Compound & Symmetry & Theory & ε2 at 2 eV excluding the intraband (Drude) term \\
\hline
SbP2 & C2/m & ML-r2SCAN+rVV10 & 10.6 \\
Al5IrPt5RhAu & #129 & ML-r²SCAN & 18.0 \\
Pt9Sn2S (platinum tin sulfide) & #123 & ML-r²SCAN & 36.9 \\
La4Sn2N (lanthanum tin nitride) & #139 & ML-r²SCAN & 13.2 \\
Sc3Mn6AuN4 (scandium manganese gold nitride) & #143 & ML-r²SCAN & 14.2 \\
intermetallic CuZr2Zn & #25 & ML-r²SCAN & 20.5 \\
intermetallic MnPd4Zn & #12 & ML-r²SCAN & 19.1 \\
Nb18Co11Si5C3 & #2 & ML-r²SCAN & 27.1 \\
intermetallic La3RhSn3 & #12 & ML-r²SCAN & 15.7 \\
TaNbAs7Rh3S3 & #8 & ML-r²SCAN & 16.0 \\
Ta7Mn3Co18PtRh7 & Fm-3m & ML-r²SCAN & 28.5 \\
CaY4S8 (calcium yttrium sulfide) & #166 & ML-r²SCAN & 0.360 \\
Zr2PtSi & Amm2 & ML-r²SCAN & 20.1 \\
Ca2Cu4AuP3 (calcium copper gold phosphide) & #42 & ML-r²SCAN & 13.6 \\
intermetallic La8InGa2 & #70 & ML-r²SCAN & 24.8 \\
La3Pd2Sb4 (lanthanum palladium antimonide) & #12 & ML-r²SCAN & 16.6 \\